A fitted model's guesses for real and hypothetical materials (not calculations)

Within ML-r2SCAN, rhenium/a-HfSiO4 (remark: a learned potential made the glass) is found to have an unrelaxed work of separation of 1.5 J m⁻².

Si–Te–La–O glass (18.1 at.% Si, 11.3 at.% Te, 4.8 at.% La and 65.9 at.% O) was studied in ML-r2SCAN (remark: a learned potential made the glass), where its static dielectric constant ε0 equals 10.

Within ML-r2SCAN+rVV10 with HSE06 band edges, a LaMg3(110)/AlGa3N4(010) [wurtzite (11-20)] Schottky contact (remark: this method failed a lab check) is found to have an electron Schottky barrier of 1.4 eV.

Within ML-r2SCAN, LiCo6Si6 in P6/mmm is found to have a shear modulus of 123 GPa.

a calcium monosulfide(110) slab in Fm-3m (from the bulk band edges) was studied in ML-HSE06, where its IP equals 5.4 eV.

a lithium(100)/beryllium selenide (110) Schottky contact was studied in ML-r2SCAN+rVV10 with HSE06 band edges (remark: this method failed a lab check), where its electron Schottky barrier equals 0.8 eV.

Within ML-r2SCAN, a neutral O vacancy in Sc2Mo3O12 in P3m1 (O-rich) is found to have an E_form of 4.8 eV.

Within ML-r2SCAN+rVV10, an indium(110)/zinc tin arsenide (110) junction, coincidence cell 2 (remark: this method failed a lab check) is found to have a separation work of 1.0 J m⁻².

Within ML-HSE06, Cs2SnW3O12 in C2 is found to have an estimated energy band gap of 4.4 eV.

Ag2BeGeSe4 in I-4 was studied in ML-r2SCAN+rVV10, where its mean κ_lat at 300 K with no phonon–isotope scattering (r2SCAN phonon BTE) equals 0.7 W/(m K).

BaLuTe2 in R-3m was studied in ML-r2SCAN+rVV10, where its compression modulus equals 49 GPa.

Within ML-HSE06 with spin–orbit coupling, the junction between InGaAs (In fraction 0.4375) and InAlAs (In fraction 0.625), pseudomorphic on In0.25Al0.75As(001) (remark: this method failed a lab check) is found to have a conduction band offset ΔEc (positive if lower in In0.4375Ga0.5625As) of 0.3 eV.

an indium(101)/SrN6(001) Schottky contact was studied in ML-r2SCAN+rVV10 with HSE06 band edges (remark: this method failed a lab check), where its electron Schottky barrier equals 1.6 eV.

amorphous Sr68Si32 oxynitride with 23% N was studied in ML-r2SCAN (remark: a learned potential made the glass), where its ΔE_form equals -2.6 eV atom⁻¹.

SrSi3/a-HfO2 was studied in ML-r2SCAN (remark: a learned potential made the glass), where its unrelaxed work of separation equals 1.8 J m⁻².

Within ML-r2SCAN+U, CuNiF4 in I4/mcm is found to have a me* of 11 m0.